Predictions of a model fitted to DFT for real and hypothetical materials:

Compound	Space group	System	Functional	Remark	Result
Ga7Ru4Ge	#99	-	ML-r²SCAN	-	shear modulus G 98 GPa
Ca6Sr2Se3S4O	#8	-	ML-r²SCAN	-	B_0 55 GPa
Ru3In3La2Ca4	#25	-	ML-r²SCAN	-	shear modulus G 22.2 GPa
In2SiAg12Au	#187	-	ML-r²SCAN	-	B_0 100 GPa
BL BiSe2O5(OH)	-	-	ML-r2SCAN+rVV10	this method failed a lab check	energy per unit area required to separate the layers 0.300 J m-2
HgTbCsSe3	#63	Tb on the Cs site (Tb_{Cs})	ML-r2SCAN+rVV10 with HSE06 band edges	further charges may be stable; 4f levels left out	(0/−) thermodynamic transition level above the valence band edge 2.01 eV
cubic ZnS(100)/rock-salt NaH(100) junction	-	-	ML-r2SCAN+rVV10 with HSE06 band edges	-	ΔE_v (ZnS relative to NaH) 0.76 eV
Sc2Zn2S5(001) slab	#5	-	ML-r²SCAN	-	ionization energy 6.28 eV